Machine-learning estimates, not calculations

Ca substituting Ti and migrating via a Ti vacancy in Ti (hcp) was studied in surrogate r2SCAN, where its kinetic barrier to long-range diffusion equals 0.95 eV.
Within ML-predicted HSE06, Ti substituting C and migrating via a C vacancy, q = -1 in C [Fd-3m] (diamond-cubic) is found to have a rate-limiting migration barrier of 8.41 eV.
Within ML-estimated r2SCAN, the Ru interstitial in the +1 charge state in ZrO2 (tetragonal) is found to have a migration enthalpy of 2.23 eV.
Within ML-predicted r2SCAN, Ga-site Ca with an adjacent Ga vacancy in charge state -4 in GaSb (zinc-blende) is found to have a migration barrier of 2.18 eV.
Within ML-predicted r2SCAN, migration of interstitial manganese in LaAlO3 [R-3c] (rhombohedral, charge 0) is found to have a diffusion barrier of 1.58 eV.
O_C–V_C pair with charge +1 in SiC [F-43m] (3C) was studied in ML-r2SCAN, where its migration barrier equals 4.45 eV.
Re_B with a neighbouring V_B in charge state -2 in zinc-blende BAs was studied in estimated HSE06, where its hopping barrier for long-range diffusion equals 3.49 eV.
Zr(i) in charge state +1 in ZnTe [F-43m] (zinc-blende) was studied in ML-estimated r2SCAN, where its migration barrier equals 1.66 eV.
Vacancy-mediated Mo_Si (V_Si partner) in NiSi2 (fluorite-type) was studied in surrogate r2SCAN, where its energy barrier for diffusion (excluding formation) equals 1.95 eV.
Interstitial Ti atoms carrying total charge +1 in SnO [P4/nmm] (tetragonal) was studied in estimated r2SCAN, where its migration energy equals 1.05 eV.
Within ML-predicted r2SCAN, Ta in interstitial configuration with charge 0 in Al2O3 (θ-phase) is found to have a rate-limiting migration barrier of 0.83 eV.
Vacancy-mediated La_Zn (V_Zn partner) with charge -1 in ZnO (wurtzite) was studied in ML-predicted HSE06, where its migration barrier equals 1.7 eV.